A fitted model's guesses for possibly hypothetical materials:

When the TiPtGe (110) (F-43m)/silver cobalt oxide (0001) (P6_3/mmc) heterointerface is calculated with ML-r²SCAN+rVV10 with HSE06 band edges, the ΔE_v (TiPtGe relative to AgCoO2) is 1.07 eV.
When R-3m KBiS2(10-14) on Pbcn MgNb2O6(100) is calculated with ML-r²SCAN+rVV10 with HSE06 band edges, the ΔE_v (KBiS2 relative to MgNb2O6) is 2.27 eV.
When the indium arsenide (110) (F-43m)/silicon (100) (Fd-3m) heterointerface, fit 2 is calculated with ML-r²SCAN+rVV10 with HSE06 band edges, the ΔE_v (InAs relative to Si) is -0.11 eV.
When the lithium oxide (111) (Fm-3m)/hafnium oxide (110) (Pca2_1) heterointerface is calculated with ML-r²SCAN+rVV10 with HSE06 band edges, the ΔE_v (Li2O relative to HfO2) is 0.23 eV.
We ran ML-r²SCAN+rVV10 with HSE06 band edges on the sodium chloride (110) (Fm-3m)/cesium oxide (0001) (R-3m) heterointerface, fit 2 and found that its ΔE_v (NaCl relative to Cs2O) is -5.34 eV.
When the magnesium stannide (110) (Fm-3m)/GaO2H (100) (Pnma) heterointerface is calculated with ML-r²SCAN+rVV10 with HSE06 band edges, the ΔE_v (Mg2Sn relative to GaO2H) is 5.02 eV.
When the zinc sulfide (110) (F-43m)/lithium sulfide (111) (Fm-3m) heterointerface is calculated with ML-r²SCAN+rVV10 with HSE06 band edges, the ΔE_v (ZnS relative to Li2S) is -0.20 eV.
We ran ML-r²SCAN+rVV10 with HSE06 band edges on Pnma CaH2(001) on P-3m1 Ge2Sb2Te5(0001) and found that its ΔE_v (CaH2 relative to Ge2Sb2Te5) is -0.82 eV.
We ran ML-r²SCAN+rVV10 with HSE06 band edges on the calcium manganite (100) (Pnma)/yttrium scandate (001) (Pnma) heterointerface and found that its ΔE_v (CaMnO3 relative to YScO3) is -0.27 eV.
When the Bi2GeO5 (100) (Cmc2_1)/lithium orthoniobate (100) (I-43m) heterointerface is calculated with ML-r²SCAN+rVV10 with HSE06 band edges, the ΔE_v (Bi2GeO5 relative to Li3NbO4) is 0.19 eV.
We ran ML-r²SCAN+rVV10 with HSE06 band edges on F-43m AgI(110) on P4/nmm NdSF(001) (remark: 4f levels left out) and found that its ΔE_v (AgI relative to NdSF) is 1.15 eV.
We ran ML-r²SCAN+rVV10 with HSE06 band edges on the cadmium oxide (100) (Fm-3m)/potassium auride oxide (100) (Pm-3m) heterointerface and found that its ΔE_v (CdO relative to K3AuO) is -0.98 eV.